Learned estimates of DFT results.

When a (110)-oriented Hf3MnCo2 surface in P4/mmm is calculated with ML-DFT (r2SCAN), the vacuum work function is 4.2 eV.
When a (110)-oriented HfTaIr6 surface in P4/mmm is calculated with ML-DFT (r2SCAN), the vacuum work function is 4.5 eV.
We ran ML-DFT-PBEsol on the (001) surface of Zr4O in Cmce and found that its vacuum work function is 3.9 eV.
We ran ML-DFT (r2SCAN) on a (21-31)-oriented CaPd2Cu3 surface in P6/mmm and found that its vacuum work function is 4.0 eV.